Output of a DFT surrogate for real and hypothetical materials (not first-principles results).

ML-r2SCAN run on Fe1 Ir1 Ru1 (space group Imm2, no. 44), (110) slab finished: work function = 4.93 eV
ML-r2SCAN run on B1 Ni2 Rh1 Sc1 (space group P4/mmm, no. 123), (102) slab finished: work function = 4.30 eV
ML-r2SCAN run on Co1 Ge2 Sc1 Zr1 (space group C2/m, no. 12), (10-1) slab finished: work function = 3.63 eV
ML-r2SCAN run on B1 Si2 (space group Fm-3m, no. 225), (111) slab finished: work function = 4.76 eV